Learned estimates of DFT results for materials that may not exist (not calculations).

Formula & Symmetry & Theory & Imaginary dielectric function ε_2 (interband only) at 0.75 eV \\
\hline
Al4Mn3Ir & Imma & ML-r2SCAN & 40.4 \\